Estimates, from a fitted model

Columns: ML-estimated thermal conductivity [W/(m K)]; ML-estimated volume per atom [Å³]; ML-estimated characteristic Debye temperature [K]
TmCoS: 4.2, 16.6, 319
Y0.14In0.86N: 14, 15.4, 380
Li0.6Na0.4SbTe2: 0.64, 29, 173
Ho3TaS7: 0.9, 21, 289
Cu3NbS3.95Se0.05: 3.9, 20, 289
Li6.79Mg0.21SbO6: 3.5, 9.1, 662
Cm Ba4HoB3O10: 1.5, 15.1, 333
YOInSe2: 1.9, 22, 232
Ru0.8Bi0.2O1.926: 4.6, 11.3, 447
CaBi2S4: 0.9, 25, 216
LaVS4: 1.4, 23, 264
thallium(III) bromide (TlBr3): 0.43, 34, 104
Sc0.96Lu0.04BO3: 18, 10.2, 693
CaLaFeO4: 3.8, 13.0, 465
CdTiS3: 1.2, 20, 280
Nb2PdSe6: 5.5, 21, 204
PrMg4P12: 2.2, 19.8, 419
K2LiI3: 0.9, 38, 142
P6_3/mmc TbNiAs: 10, 18.2, 298
MnIS: 1.8, 27, 179
Rb3Ag10BiSe2S6: 0.20, 24, 159
LaSClO3: 2.3, 16.7, 311
KAg15Te8: 0.22, 24, 140
NaZrTe2: 6.1, 28, 201
Co0.9Fe0.1Ni3: 110, 11.0, 461
Ta2Pd4Se9: 2.7, 23, 171
HfCoBi: 9, 19.3, 284
K3Si2Se4: 1.2, 30, 187
Bi3IAg8Te3O9: 0.38, 19.2, 161
C2/m Gd2Eu2Bi2Si6O21: 3.0, 13.2, 416
Sr3Ta2Te8: 0.60, 32, 156
ZnSnBi6Se11: 0.61, 28, 173